formula	space group	method	result
Fe-Pt-Al compound Fe3Pt12Al	P2_1/m	ML-r2SCAN, quasi-harmonic to first order	mean linear thermal expansion at 300 K by r2SCAN 9.3 10⁻⁶/K
SiO2S	Cmc2_1	ML-r2SCAN, quasi-harmonic to first order	mean linear thermal expansion at 300 K by r2SCAN 11.6 10⁻⁶/K
In2Sn2O7 (indium tin oxide)	Fd-3m	ML-r2SCAN	mean linear thermal expansion at 300 K 9.3 ppm/K
YOF	P4/nmm	ML-r2SCAN	mean linear thermal expansion at 300 K 13.0 ppm/K
Ba2Tl2Ge6Te6Se5	R3m	ML-r2SCAN, quasi-harmonic to first order	mean linear thermal expansion at 300 K by r2SCAN 18.1 10⁻⁶/K
W-Pd compound WPd3	Pm-3m	ML-r2SCAN	mean linear thermal expansion at 300 K 10.3 ppm/K
TiW	Fd-3m	ML-r2SCAN	mean linear thermal expansion at 300 K 6.1 ppm/K
PbBiCu4FeS6	Imm2	ML-r2SCAN+rVV10, quasi-harmonic to first order	mean linear thermal expansion at 300 K by r2SCAN 11.1 10⁻⁶/K
AcLa7Zr4Te8N8	Cc	ML-r2SCAN, quasi-harmonic to first order	mean linear thermal expansion at 300 K by r2SCAN 9.5 10⁻⁶/K
NaGaTe2 (sodium gallium telluride)	I4/mcm	ML-r2SCAN+rVV10, quasi-harmonic to first order	mean linear thermal expansion at 300 K by r2SCAN 29.2 10⁻⁶/K
Hf4Ga3O5 (hafnium gallium oxide)	R-3m	ML-r2SCAN, quasi-harmonic to first order	mean linear thermal expansion at 300 K by r2SCAN 8.0 10⁻⁶/K
SnZr2O5	Pnnm	ML-r2SCAN, quasi-harmonic to first order	mean linear thermal expansion at 300 K by r2SCAN 7.6 10⁻⁶/K
KAgO (potassium silver oxide)	P1	ML-r2SCAN, quasi-harmonic to first order	mean linear thermal expansion at 300 K by r2SCAN 20.1 10⁻⁶/K
Ba4LaSmSi8 (barium lanthanum samarium silicide)	Immm	ML-r2SCAN, quasi-harmonic to first order	mean linear thermal expansion at 300 K by r2SCAN 12.8 10⁻⁶/K
Ta5S6	Cmmm	ML-r2SCAN, quasi-harmonic to first order	mean linear thermal expansion at 300 K by r2SCAN 7.5 10⁻⁶/K
Nb8Cu	I4/mmm	ML-r2SCAN+rVV10, quasi-harmonic to first order	mean linear thermal expansion at 300 K by r2SCAN 7.2 10⁻⁶/K
PuZr3Cu4S6 (plutonium zirconium copper sulfide)	Cmcm	ML-r2SCAN, quasi-harmonic to first order	mean linear thermal expansion at 300 K by r2SCAN 13.0 10⁻⁶/K
V-Hf compound V3Hf	Pm-3n	ML-r2SCAN	mean linear thermal expansion at 300 K 8.1 ppm/K
Ir-Cr-In compound Ir2CrIn	I4/mmm	ML-r2SCAN, quasi-harmonic to first order	mean linear thermal expansion at 300 K by r2SCAN 8.9 10⁻⁶/K
Ga2GeSe	I-42d	ML-r2SCAN+rVV10	mean linear thermal expansion at 300 K 8.4 ppm/K
Hf2O3	P-4m2	ML-r2SCAN, quasi-harmonic to first order	mean linear thermal expansion at 300 K by r2SCAN 6.8 10⁻⁶/K
CuAu-I-type MnPt	-	ML-r2SCAN	mean linear thermal expansion at 300 K 10.7 ppm/K
HfTi2Te6	P-31m	ML-r2SCAN+rVV10, quasi-harmonic to first order	mean linear thermal expansion at 300 K by r2SCAN 16.2 10⁻⁶/K
Nb2PdCu	P4/mmm	ML-r2SCAN, quasi-harmonic to first order	mean linear thermal expansion at 300 K by r2SCAN 9.2 10⁻⁶/K